# Predictions of a model fitted to DFT for materials that may not exist (not calculations)

Fe3Co8Ru3Pt4 in Pmmm was studied in ML-r2SCAN, where its total DOS at the Fermi energy calculated with SOC equals 0.68 per eV per atom.

Within ML-r²SCAN+U, Sr2MnZrO6 in I4/m is found to have a net magnetization of 0.002 T.

KCrSbO6 in P4_2nm (at 300 K) was studied in ML-r²SCAN+U, where its median mean free path of heat-carrying phonons equals 8.0 nm.

Within ML-r²SCAN + spin-orbit coupling, Ra2MgPN in P4/mmm is found to have a spin-splitting parameter α of the conduction band of 0.0000 eV Å.

Mn4FeAl in Amm2 was studied in ML-r2SCAN, where its highest magnetic moment on any atom equals 3.61 Bohr magnetons.

the interface of Ga0.1875In0.8125As with In0.6875Ga0.3125As0.25P0.75 on a (001) InAs substrate was studied in ML-HSE06 + spin-orbit coupling, where its predicted band gap of In0.8125Ga0.1875As equals 0.286 eV.

Within ML-r2SCAN, BePt(PO4)2 in P-3 is found to have a predicted volume deformation potential of the minimum direct band gap of -2.42 eV.

Within ML-r2SCAN, YPdZnSn2 in I-4m2 is found to have a Q_LSP (−ε′/ε″) at 633 nm of 0.05.

AcPdI in P-3m1 was studied in ML-r²SCAN+rVV10 shifted to the HSE06 gap, where its static electronic birefringence equals 0.73.

Within ML-r2SCAN, TaAl2Ga2 in P4/mbm is found to have an ε_2 at 0.75 eV excluding the intraband (Drude) term of 33.6.

a-Fe46B46Nb8 was studied in ML-r2SCAN (remark: a learned potential made the glass), where its mean bond distance equals 2.345 Å.

Within ML-r²SCAN+U and HSE06, Ti15VO32 in P1 is found to have a peak electromechanical coupling k² of the shear thickness mode of 0.7 %.

Within ML-r2SCAN, Cu4Bi3H6O6F13 in P2_1/m is found to have a summed IR intensity ΣI_IR of 16400 km/mol.

Na on Mg's site in MgCd2ZnTe4 in I-4 (in the growth that favours it most) was studied in ML-r²SCAN+rVV10 with HSE06 band edges (remark: further charges may be stable), where its defect formation energy at the valence band maximum (q = -1) equals 1.51 eV.

Within ML-r2SCAN, Sr2La2HfZr2As4Pd4 in P-3m1 is found to have a cohesive energy of 4.93 eV/atom.

Within ML-r²SCAN+U+rVV10 shifted to the HSE06 gap, K2MgCl5 in Fmm2 is found to have an E_onset (direct absorption, α = 1/μm) of 3.09 eV.

Within ML-r²SCAN+U, Sr2CuO2Br2 in I4/mmm is found to have a C13 of 19 GPa.

Within ML-r²SCAN+rVV10, NaHgF3 in R3c is found to have a V/N of 14.2 Å³/atom.

H(i) in Mg2Hg2SO3 in P-1 was studied in ML-DD-RSH-CAM (remark: further charges may be stable), where its donor ionization energy (0/1+) equals 0.41 eV.

Cu2Ge2Te3 in P1 was studied in ML-r²SCAN+rVV10, where its compressional wave velocity equals 3.56 km s⁻¹.

the (210) Ba4GeSnS8 surface in Pmc2_1 (from the bulk band edges) was studied in ML-r²SCAN+rVV10, where its conduction band minimum below the vacuum level equals 2.59 eV.

Within ML-r²SCAN+U, RbMnCrF8 in Pmmm is found to have a largest sphere-integrated spin magnetisation of 2.58 Bohr magnetons.

Within ML-r2SCAN, La2EuSe4 in I-42d (at 300 K) is found to have an ω at 50% κ_ph accumulation of 42.9 cm-1.

Within ML-r2SCAN, V(Sr)⁰ in SrZn2As2 in P-3m1 (Sr-rich) is found to have a change in total magnetization of 0.00 Bohr magnetons.

Within ML-r2SCAN, Tl6HfO12 in R-3 is found to have a DOS-weighted average phonon frequency ω_av of 270 cm-1.

Within ML-r2SCAN, Ti2RhZn2Ge2Si2 in Pmmm is found to have a net magnetization of 0.000 μB/atom.

DyMnGe4 in Pbam was studied in ML-r2SCAN, where its ρ equals 7.82 g/cm3.

Ti5NbN6 in Pm-3m was studied in ML-r2SCAN, where its ε_2 at 1 eV excluding the intraband (Drude) term equals 6.3.

Within ML-r²SCAN+rVV10, GdSb (100)/BP (110) is found to have a d_min (film–substrate) of 2.42 Å.

Zn8Rh4S7O7 in Pmc21 was studied in ML-r2SCAN, where its ρ equals 5.38 g/cm3.

Within ML-r²SCAN shifted to the HSE06 gap, C6H8N6O4 in P-1 is found to have an E_onset (direct absorption, α = 1/μm) of 4.07 eV.

K2Pd(SeO4)2 in P-1 was studied in ML-r2SCAN, where its VB1–VB2 splitting equals 0.108 eV.